formula & space group & system & theory & remark & result \\
\hline
amorphous SiO2/HfO2 with an oxide layer of 50% Ag and 50% Tl & - & - & ML-DFT (r2SCAN) & a learned potential made the glass; this method failed a lab check; the HfO2 is largely crystalline & V$_{th}$ shift -1.009 V \\
Ga30BeIn4Bi18C & P31m & (10-10) surface & ML-DFT-PBEsol & - & E$_{surf}$ 0.43 J/m² \\
(O2)Ni2F5 & Cmmm & - & ML-DFT (r2SCAN) & - & B$_0$ 67 GPa \\
K$_2$InGeF$_9$ & Fm$\bar{3}$m, no. 225 & - & ML-hybrid DFT (HSE06) & - & electronic part of the relative permittivity (ε$_{el}$) 1.91 \\
Pd(111) on NaCl(110) (rock salt structure) & - & - & ML-r2SCAN+rVV10 with HSE06 band edges & - & E$_c$ − E$_F$ at the interface 3.08 eV \\
Zr$_5$Ga$_4$ & P6$_3$/mcm, no. 193 & - & ML-r2SCAN+rVV10 & - & estimated band gap 0.00 eV \\
K$_2$Zn$_3$SnP$_4$ & Cm, no. 8 & - & ML-hybrid DFT (HSE06) & - & estimated band gap 0.56 eV \\
Fe$_2$Sn & Cmcm, no. 63 & (010) face & ML-DFT (r2SCAN) & - & work function 4.48 eV \\
amorphous (Ga$_2$O$_3$)$_{0.361}$(SnO$_2$)$_{0.639}$ & - & - & ML-r2SCAN+rVV10 & a learned potential made the glass & Young's modulus (Y) 130 GPa \\
ZrSiO$_4$ (zirconium(IV) silicate) & I4$_1$/a, no. 88 & Si/Zr site exchange, charge: 0 & ML-DFT (r2SCAN) & - & antisite pair formation energy (nearby sites) 6.13 eV \\
Sr$_2$Mg$_3$Cl$_{10}$ & C2/m, no. 12 & at 300 K & ML-DFT (r2SCAN) & - & lattice contribution to thermal conductivity in the isotopically pure limit 0.81 W m⁻¹ K⁻¹ \\
Sr$_{10}$Hf$_5$Ge$_4$Bi$_3$ & P3m1, no. 156 & - & ML-DFT (r2SCAN) & - & plasma frequency 1.51 eV \\
Zn$_5$SeS$_4$ & I$\bar{4}$m2, no. 119 & native S interstitial ($\mathrm{S_{i}}$) & ML-r2SCAN with HSE06 band edges & further charges may be stable & (+1/0) donor level above the valence band 0.53 eV \\
amorphous Ag49Te25Se17Si9 & - & - & ML-r2SCAN+rVV10 & a learned potential made the glass & formation energy E$_f$ -0.05 eV atom⁻¹ \\
amorphous Zr0.9Nb0.1O2.05 on Ge & - & - & ML-r2SCAN with hybrid band edges & a learned potential made the glass; this method failed a lab check & conduction band offset E$_c$(Zr$_{0.9}$Nb$_{0.1}$O$_{2.05}$) − E$_c$(Ge) 1.86 eV \\
amorphous Nb33Sr28Al25Hf14 oxide & - & - & ML-r2SCAN with HSE06's shift & a learned potential made the glass; this method failed a lab check & estimated E$_{Tauc}$ 4.70 eV \\
Co8TeO10 & I-4m2 & - & ML-HSEsol & - & static dielectric constant κ 9.9 \\
CaZrO$_3$–AgTaO$_3$ heterointerface, (001) orientation, at the in-plane lattice constant of KTaO$_3$ & - & - & an ML model of a dielectric-dependent hybrid+SOC & this method failed a lab check & conduction band offset E$_c$(AgTaO$_3$) − E$_c$(CaZrO$_3$) -1.92 eV \\
film of ZrPt$_3$ on InAs(110) & - & - & ML-r2SCAN with HSE06 band edges & this method failed a lab check & E$_c$ − E$_F$ at the interface -0.42 eV \\
orthorhombic LaOS(201) covered by SiO$_2$(100) [P4$_1$2$_1$2] & - & - & ML-r2SCAN+rVV10 & this method failed a lab check & W$_{sep}$ 2.29 J/m² \\
TlAgMgCdSe$_4$ & P3m1, no. 156 & - & ML-DFT (r2SCAN) & - & shear modulus G 12.7 GPa \\
P-3m1 La2O3(0001) on Fm-3m SrTe(100) & - & - & ML-r2SCAN+rVV10 with HSE06 band edges & - & valence band offset E$_v$(La$_2$O$_3$) − E$_v$(SrTe) -2.10 eV \\
EuZr$_4$Bi$_3$Sb$_4$O$_{24}$ & P$\bar{1}$, no. 2 & - & ML-DFT (r2SCAN) & - & conduction-band effective mass 28 m_0 \\
In$_2$Sb$_2$S & R$\bar{3}$m, no. 166 & - & ML-DFT (r2SCAN) & - & B$_0$ 27.5 GPa \\
Ba$_3$V$_2$O$_2$(PO$_4$)$_4$ & P$\bar{1}$, no. 2 & interstitial H ($\mathrm{H_{i}}$) & ML-r2SCAN with HSE06 band edges & further charges may be stable & acceptor ionization energy (0/-1) 3.61 eV \\
Pd(Cr) alloy at 550 K & - & - & ML-DFT (r2SCAN) & - & free energy of grain boundary segregation -0.06 eV \\
Nb2VPt & P42/mmc & neutral V vacancy, V-rich & ML-DFT (r2SCAN) & - & E$_{form}$ 2.56 eV \\
CaAlIO$_6$ & P$\bar{3}$1c, no. 163 & neutral vacancy on the Al sublattice (VAl), Al-rich & ML-r2SCAN+U & - & E$_{form}$ 13.28 eV \\
CuAsS$_2$ & Pnma, no. 62 & (101) face, from the bulk band edges & ML-hybrid DFT (HSE06) & - & ionisation energy 5.25 eV \\
RbKNaAlH2F4 & I-4m2 & (101) surface & ML-r2SCAN+rVV10 & - & E$_{surf}$ 0.56 J/m² \\
In$_2$SiS$_5$ & Ia$\bar{3}$d, no. 230 & - & ML-r2SCAN+rVV10 & - & estimated band gap 1.20 eV \\
W$_2$TcRh & Fm$\bar{3}$m, no. 225 & (111) face & ML-DFT (r2SCAN) & - & oxygen adsorption energy calculated with the r²SCAN functional -1.79 eV \\